According to ML-r2SCAN+rVV10, a Pm3̄m CsPbBr₃(100)/Fm3̄m LiH(100) stack has an interface dipole of 0.3 eV. At the ML-DFT-r2SCAN level, PdSr₂Zn₃ (Fmmm, #69) shows a daylight through a 10 nm film of 43 %. According to ML-r2SCAN+SOC, KRb3(TeO3)2 (P-1) has a valence spin splitting coefficient α of 0.000 eV Å. At the ML-r2SCAN and HSE06 level, melilite-type Be₂GeO₇Y₂ shows a largest shear d of 3.0 pC/N. According to ML-DFT-r2SCAN, Al₃CuNi₄ (P4/mmm, #123) has a volume of 11 Å³/atom. At the ML-DFT-r2SCAN level, Gd4TiCd (F-43m) shows a formation energy with spin-orbit coupling of -0.1 eV/atom. At the ML-r2SCAN+rVV10 with HSE06 band edges level, Fm-3m ThO2(110) on P3221 SiO2(10-10) shows a conduction offset (film less substrate) of -1.1 eV. At the ML-r2SCAN+U shifted to the HSE06 gap level, F₆Li₂RbRh (C2, #5) shows an onset of direct absorption at 1 per μm of 4.8 eV. At the ML-DFT-r2SCAN level, Zr2SeGa3 (Cm) shows an elastic constant (C33) of 183 GPa. According to ML-DFT-r2SCAN, Au₂Cu₇Si₂ (C222₁, #20) has a resistivity times mean free path along worst axis of 19 ×10⁻¹⁶ Ω m². At the ML-r2SCAN+rVV10 level, AgCsS₂SeZr (P2₁/m, #11) shows an estimated least direct gap of 0.8 eV. At the ML-DFT-r2SCAN level, Pt3PbSn5 (Cmm2) shows a lowest plasma frequency of 3.3 eV. At the ML-DFT-r2SCAN level, Ag₄Al₂TaY (P4/mmm, #123) shows a states at Fermi level of 0.35 per eV per atom. According to ML-DFT-r2SCAN, In5SiNi2W9 (P-6m2) has a vibrational free energy (600 K) of -167 meV/atom. According to ML-r2SCAN+rVV10, SnTe₅Tl₂ (I4/mcm, #140) has an elastic constant (C12) of 18 GPa. According to ML-DFT-r2SCAN, ZnBiSN (Pmc21) has a size of hydrostatic d of 10.5 pC/N. At the ML-DFT-r2SCAN level, CaIn₂Ni₃Rb₂Se₈ (P1, #1) shows a zero point energy of 25 meV/atom. According to ML-DFT-r2SCAN, Al₂Co₃Sn (P4/mmm, #123) has a log moment slope with log volume of 1.9. According to ML-DFT-r2SCAN, GeRu₆V (Pm3̄, #200) has an interband ε2 (0.75 eV) of 79. At the ML-DFT-HSE06 level, the H interstitial (Hᵢ) in AgInSTe (Cc, #9) (remark: further charges may be stable) shows a transition level below conduction band (+1/0) of 0.0 eV. At the ML-DFT-r2SCAN level, HfSb₂Sn₄Zr₂ (C2, #5) shows a states at Fermi level of 0.33 per eV per atom. According to ML-DFT-r2SCAN, IrAsSe (Pca21) has a longitudinal sound speed of 5.4 km/s. According to ML-DFT-HSE06, Li2ThS3 (C2/m) has an estimated least direct gap of 3.5 eV. At the ML-r2SCAN+rVV10 level, InSb₁₀Ti₄Zn₄ (P4̄m2, #115) shows a bulk over shear modulus of 2.0.